Machine-learning estimates, not calculations

At the estimated HSE06 level, a complex of bromine on the oxygen site and nitrogen on the oxygen site in monoclinic HfO2 shows a pair binding energy at total charge -2 of 0.07 eV.